1. AgMgInSe3 (space group C222_1, no. 20): ML-r2SCAN+rVV10 E_f -0.80 eV atom⁻¹
2. Sc2Mg2Hf (space group I4/mmm, no. 139): ML-r2SCAN Drude plasma energy ħΩ_p 3.15 eV